About these data: all values are estimated by a machine-learned model of the named method and are neither calculated nor measured. Some random noise has been added.

Going by ML-predicted r2SCAN, the segregation energy (final minus initial energy as the dopant leaves the semiconductor interior for the best interface site) for interstitial Zn at an interface site in the ZrSi/Ge(001) stack (remark: an idealized interface) should be -2.7 eV.
In the case of an extra Hf atom between lattice sites at the interface of amorphous Lu0.8Ti0.2O1.6 on Si(001) (remark: an idealized interface; a learned potential made the glass), the best-site segregation energy (interface minus semiconductor interior) from ML-predicted r2SCAN is about -2.7 eV.
The ML-predicted r2SCAN prediction for the best-site segregation energy of the Au (fcc)/Si(111) heterointerface hosting the Be-on-Si substitution (remark: an idealized interface) is -1.8 eV.
Going by ML-predicted r2SCAN, the interfacial segregation energy (energy at the preferred interface site, taking the semiconductor interior as zero) for an extra Cl atom between lattice sites at the interface that Ge(001) forms with Nb (remark: an idealized interface) should be about -2.4 eV.
Within ML-predicted r2SCAN, the bulk-to-interface segregation energy for W at an interstitial site at the Li/Ge(111) interface (remark: an idealized interface) comes to -2.2 eV.
Turning to an interstitial Nb atom at the Si(110) face beneath a layer of HfW2 (remark: an idealized interface), the ML-predicted r2SCAN segregation energy (dopant energy at the best interface site minus that inside the semiconductor) amounts to -2.6 eV.
ML-predicted r2SCAN segregation energy per dopant atom for interstitial Sc at the interface that Si(110) forms with Hf (remark: an idealized interface): -2.8 eV.
The entry for H at an interstitial site at the interface between amorphous La0.8Si0.2O1.6 and Si(001) (remark: an idealized interface; a learned potential made the glass) records the ML-predicted r2SCAN segregation energy as about -1.4 eV.
If you need the segregation energy (negative when the best interface site is more stable than a site inside the semiconductor) for an interstitial Li atom at the Si(001) face beneath a layer of amorphous Zr0.7La0.3O1.85 (remark: an idealized interface; a learned potential made the glass), ML-predicted r2SCAN gives about -1.8 eV.
Note on a substitutional Sn atom in the interfacial region of amorphous La0.6Al0.4O1.5/Ge(001) (remark: an idealized interface; a learned potential made the glass): segregation energy (final minus initial energy as the dopant leaves the semiconductor interior for the best interface site) with ML-predicted r2SCAN is about -0.49 eV.
Estimated interface segregation energy (lowest-energy interface site minus semiconductor bulk site) for the Au_i defect at the interface of Ge(111) with an overlayer of TaSi2 (remark: an idealized interface) (ML-predicted r2SCAN): -2.3 eV.
Method: ML-predicted r2SCAN; property: interfacial segregation energy; structure: Ta at an interstitial site located at the Si(001)/VGe2 (CrSi2 type) boundary (remark: an idealized interface); value: -1.7 eV.
Q: What is the ML-predicted r2SCAN segregation energy (best interface site versus semiconductor bulk, negative values favour pile-up) for the V (bcc)/Si(110) heterointerface hosting one Co atom in an interstitial position (remark: an idealized interface)? A: -2.0 eV.
Within ML-predicted r2SCAN, the bulk-to-interface segregation energy for the Au interstitial sitting between the LaRh3 film and the Si(111) surface (remark: an idealized interface) comes to about -2.5 eV.
When one S atom in place of a host Si atom in the interfacial region of TaPt2 (relaxed from COD 1523693)/Si(001) (remark: an idealized interface) is treated with ML-predicted r2SCAN, the interface segregation energy is about -2.1 eV.
ML-predicted r2SCAN | Sn on the Si sublattice at the interface of Si(110) with an overlayer of NiAl (remark: an idealized interface) | segregation energy | about -0.02 eV
ML-predicted r2SCAN | C occupying one Ge site where Hf5Si3 meets Ge(110) (remark: an idealized interface) | segregation energy per dopant atom | -2.1 eV
